ML estimates

compound, symmetry, system, functional, work function φ [eV]
intermetallic Ca2NiIn8, P4/mmm, (001) surface, ML-r2SCAN meta-GGA, 3.73